ML estimates for known or invented materials (not first-principles results).

With ML-r²SCAN, we obtain for V<sub>5</sub>CrInBiPt [P1] a room-temperature resistivity of 122 uOhm cm.
Calculations on Rb<sub>2</sub>PtI<sub>2</sub>Cl<sub>4</sub> [I4/mmm] with ML-HSE yield a predicted band gap E<sub>g</sub> of 1.67 eV.
With ML-r2SCAN+rVV10, we obtain for Pm-3m AuZn(110) on Fm-3m ThP(100), fit 2 (remark: this method failed a lab check) a work of separation (WoS) of 1.75 J m-2.
With ML-r2SCAN+rVV10 with HSE06 band edges, we obtain for the R-3m strontium nitride bromide (10-14)/Fd-3m carbon(110) heterointerface a valence band lineup (film measured from the substrate) of 1.09 eV.
Calculations on Rb<sub>2</sub>PdIBr<sub>5</sub> [Cm] with ML-r2SCAN+U yield an effective mass of electrons of 0.40 mₑ.
With ML-r2SCAN+rVV10, we obtain for the (01-1) surface plane of Ga<sub>3</sub>Ag<sub>2</sub>BPtO<sub>9</sub> [P-1] an E<sub>vac</sub> − E<sub>VBM</sub> of 5.83 eV.
With ML-r2SCAN+rVV10 with HSE06 band edges, we obtain for Pnma CoB(210) on Fm-3m KCl(100) (remark: this method failed a lab check) a Schottky barrier height for electrons of 3.25 eV.
With an ML model of the study of adsorption in HSE06 (starting from r2SCAN's structures), we obtain for the (100) surface plane of ordered Ba<sub>0.5</sub>Ca<sub>0.5</sub>ThO<sub>3</sub> [Imm2] a ΔE_F* (HSE06) of 0.06 eV.
Calculations on neodymium at the molybdenum position (NdMo) in YMoN<sub>3</sub> [R3c] with ML-r2SCAN with HSE06 band edges (remark: further charges may be stable; 4f levels left out) yield a (-/0) charge transition level above the VBM of 0.63 eV.
Calculations on La<sub>2</sub>C<sub>2</sub>F [C2/c] with ML-r²SCAN yield a plasma frequency of 2.41 eV.
With ML-r²SCAN, we obtain for PdIn on ZnS(110) a specific interface energy γ<sub>i</sub> of 0.99 J m-2.
Calculations on CuAlSi2O6 [C2/c] with ML-r²SCAN yield an ion-clamped dielectric constant (r²SCAN) of 2.94.